Machine-learning estimates, not calculations

When a nearest-neighbor pair of an extra, interstitial oxygen atom and arsenic on the gallium site in InGaZnO4 (space group P2/m) (an ordered alloy) is calculated with surrogate HSE06 (remark: shallow levels aren't counted), the transition level for +2/0 relative to the VBM is 1.79 eV. We ran estimated HSE06 on N occupying one Si site immediately neighbouring Sn occupying one Ge site in SiGe, ordered as zinc blende (the real alloy is random) (remark: shallow levels aren't counted) and found that its (0/-1) level measured from the valence band maximum is 0.73 eV. When Fe substituting for Si paired with a Hf atom occupying a Si site in α-quartz SiO2 (space group P3221) is calculated with ML-HSE06, the binding energy for all-neutral constituents is 0.29 eV. We ran ML-predicted HSE06 on the In_Cd-Co_i complex in zinc-blende CdTe (space group F-43m) and found that its equilibrium binding energy at mid-gap is -0.3 eV. We ran ML-predicted HSE06 on P on N's site next to Zr on Al's site in wurtzite AlN and found that its stabilization energy of the pair in P_N(0) + Zr_Al(0) → P_N–Zr_Al(0) is 0.28 eV. When the B_In-V_In complex in zinc-blende InP is calculated with ML-predicted HSE06 (remark: shallow levels aren't counted), the ε(-1/-2) − E_V is 0.7 eV. When the 1NN complex of interstitial Cr with a single Cr interstitial in bixbyite Sc2O3 is calculated with surrogate HSE06, the reaction energy gain for Cr_i(-1) + Cr_i(-1) → Cr_i–Cr_i(-2) is 0.75 eV. When La on Mg's site next to Zr on Mg's site in rock-salt MgO is calculated with ML-predicted HSE06 (remark: shallow levels aren't counted), the location of ε(+1/0) above the valence band edge is 6.26 eV.